Output of a DFT surrogate for real and hypothetical materials (not first-principles results):

Crystal; Space group; Theory; Predicted bandgap [eV]
Ra2Sr4GeRuO10; Pm-3m; ML-HSE06; 1.40
CaCuNiBr6; P42nm; ML-HSE06; 1.53
NaIO3; R3m; ML-DD-RSH-CAM with spin-orbit coupling; 5.66
K2Se5; C2/m; ML-HSE06; 1.22
AgNbF7; P21; ML-HSE06; 3.05
KCu2TcH8; C2; ML-HSE06; 2.41
Ac4AlH3C3N8; C2; ML-HSE06; 3.52
Sn2TeO6; P42/mnm; ML-HSE06; 1.50